* Cu4TmLi (No. 216): ML-r2SCAN meta-GGA (remark: 4f levels left out) estimated band gap E_g 0.00 eV
* AlLi3Sb2 (No. 64), temperature: 300: ML-r2SCAN+rVV10 directionally averaged lattice thermal conductivity κ_l at 300 K for a monoisotopic composition (Peierls–Boltzmann equation, r2SCAN) 2.39 W/mK
* amorphous Si83Zr10Ge7 oxide: ML-r2SCAN with HSE06's shift (remark: a learned potential made the glass; this method failed a lab check) estimated band gap energy by the Tauc method 6.23 eV
* Fe (No. 194), dilute Sn impurity: ML-r2SCAN meta-GGA heat of solution ΔH_sol from the pure element 0.64 eV
* non-crystalline 45.9SiO2-44.8MgO-9.3Al2O3 (mol%): ML-r2SCAN meta-GGA (remark: a learned potential made the glass) formation energy per atom (ΔE_f) -2.96 eV/atom
* amorphous As44Si13Se27Te16: an ML model of a learned potential density ρ 4.19 g cm⁻³
* non-crystalline Hf0.85La0.15O1.172N0.502: ML-r2SCAN meta-GGA (remark: a learned potential made the glass) static relative permittivity 23.3
* Rb2S (Pnma), (100) surface: ML-r2SCAN+rVV10 surface energy σ 0.35 J m-2
* TiNbSi (No. 5): ML-r2SCAN meta-GGA ΔH_f -0.69 eV/atom
* ordered TiTe0.6Se0.4Rh (No. 216): ML-r2SCAN, quasi-harmonic to first order mean linear thermal expansion coefficient at 300 K from r2SCAN 9.2 ppm/°C
* non-crystalline Co48B41Si11: ML-r2SCAN meta-GGA (remark: a learned potential made the glass) formation energy per atom (E_form) -0.09 eV/atom
* Al2Ag4Y (No. 139), neutral Y vacancy (VY), μ_Y at the Y-rich limit: ML-r2SCAN meta-GGA defect formation enthalpy ΔH_f 2.52 eV
* Sb4Ge3O12 (No. 1), P atom occupying an O lattice site (PO): ML-r2SCAN with HSE06 band edges (remark: further charges may be stable) trap level E_t − E_v (+1/0) 1.74 eV
* Co3MgBiO8 (No. 176): ML-HSE06 hybrid DFT estimated band gap E_g 2.29 eV
* CdGd2S4 (No. 227): ML-r2SCAN meta-GGA directionally averaged lattice thermal conductivity κ_l at 300 K for a monoisotopic composition (Peierls–Boltzmann equation, r2SCAN) 5.2 W/mK
* VZn2LaN4 (No. 31): ML-HSE06 hybrid DFT ion-clamped dielectric constant 6.84